crystal  functional  remark  EWF [eV]
Mg<sub>3</sub>Ni/HfO<sub>2</sub> interface  ML-r2SCAN  a learned potential made the glass; this method failed a lab check  3.28